Estimates, from a fitted model

compound | ML-estimated energy gap [eV]
AlTl₃Fe₂Se₆ = 0.97
Ba₅Mg₂TiCr₂O₁₅ = 1.95
Sc(ClO3)3 = 6.59
GdCuTeO = 2.15
V0.1Cr0.9Br3 = 1.51
As₂S₆Pd = 1.33
Sb₀.₈Bi₀.₂TeI = 0.84
K2Tl2PtS2Cl8 = 2.21
cubic Sc₂ZnSe₁.₄₇O₂.₅₃ [Fd3̄m, No. 227] = 2.43
CsPbBr2.16Cl0.84 = 2.45
NaS5Bi3 = 0.92
monoclinic KPrSiSe₄ [P2₁, No. 4] = 2.69
Na0.5Ge0.96Sn0.04Pb1.75S4 = 2.03
Ba0.02Eu0.98O = 1.10
monoclinic Li₂SiS₃ [P2₁/c, No. 14] = 4.16
Mn₀.₀₇TePb₀.₉₃ = 0.39